# Learned estimates of DFT results for materials that may not exist

Calculations on Al3Ge5Tm2 (021) (Ibam) with ML-r2SCAN meta-GGA yield a work function of 4.2 eV. With ML-r²SCAN+rVV10, we obtain for Cl13FNb6 (10-1) (Cc) an ionization energy of 5.4 eV. Calculations on CdGa4O7 (C2/c) with ML-DD-RSH-CAM with spin-orbit coupling yield an estimated band gap of 5.5 eV. With ML-r²SCAN+rVV10, we obtain for SrPd5(11-21) on top of ScAlN2(010) [wurtzite (10-10)] (remark: this method failed a lab check) a work of separation of 2.3 J/m². With ML-r²SCAN+rVV10, we obtain for O2Pd (R-3m) a mean electron mass of 0.9 m_e. Calculations on Fd-3m C(110) on R-3m RbTbSe2(10-11) with ML-r²SCAN+rVV10 with HSE06 band edges (remark: 4f levels left out) yield a valence offset (film less substrate) of -0.4 eV. Calculations on ErS on 3C-SiC(001) with ML-r2SCAN meta-GGA yield an interface energy of 1.7 J/m². Calculations on La5S8Y (I-4) with ML-r2SCAN meta-GGA (remark: without LO-TO splitting) yield a top optical phonon of 266 cm-1. With ML-r²SCAN+rVV10, we obtain for AgAuSe (311) (Cmcm) (from the bulk band edges) an ionization energy of 5.4 eV. Calculations on Mg4O20Si4Sn3Ti (P-1) with ML-PBE0 (remark: without LO-TO splitting) yield a top optical phonon of 1044 cm-1. Calculations on Al2Ce3Se (Immm) with ML-DFT (PBEsol) yield a shear modulus of 26 GPa. With ML-r²SCAN+U, we obtain for Bi2MnO6Ti (Pm) a shear modulus of 31 GPa. Calculations on amorphous silicon gallium titanium magnesium oxide (Ga/(Si+Ga+Ti+Mg) = 0.15, Ti/(Si+Ga+Ti+Mg) = 0.13, Mg/(Si+Ga+Ti+Mg) = 0.07) with an ML model of a learned potential yield a density of 2.6 g/cm³. With ML-r²SCAN+rVV10 with HSE06 band edges, we obtain for a Rh(110) contact to phosphorene monolayer (remark: this method failed a lab check) an electron barrier of 0.6 eV. Calculations on amorphous Hf₀.₈₁Nb₀.₁Al₀.₀₉O₀.₈N₀.₈ with ML-r²SCAN with HSE06's shift (remark: a learned potential made the glass; this method failed a lab check) yield an estimated Tauc gap of 3.1 eV. Calculations on RuAl(110) on Li3PO4(110) with ML-r²SCAN+rVV10 (remark: this method failed a lab check) yield a work of separation of 0.6 J/m². Calculations on Ca3MgIn7 (Cmcm) with ML-HSE06 hybrid DFT yield an estimated band gap of 0.0 eV. Calculations on Ti on Nb's site in BaNbSbO6 (P-31c) with ML-HSE06 hybrid DFT (remark: further charges may be stable) yield a transition level above valence band (0/-1) of 1.2 eV. Calculations on Si/Si0.75Ge0.21875Sn0.03125 on Si0.875Ge0.125(001) with ML-HSE06 + SOC (remark: this method failed a lab check) yield an electron barrier from the first layer into the second of 0.1 eV. With ML-r2SCAN meta-GGA, we obtain for sodium trimetaphosphate (NaO3P) a mean electron mass of 0.5 m_e. Calculations on the (100) surface of Mo2GaC (P2221) with ML-r2SCAN meta-GGA yield a surface energy of 2.0 J/m2. With ML-r²SCAN and r²SCAN+rVV10, we obtain for LaO9Pb3Sb (P63/m) an electronic permittivity of 5.1. With ML-r2SCAN meta-GGA, we obtain for Zr3Au4Al2 (C2/m) an energy of formation of -0.7 eV/atom. Calculations on amorphous Nb38Si28Se34 with ML-r²SCAN+rVV10 (remark: a learned potential made the glass) yield a Young's modulus of 82 GPa.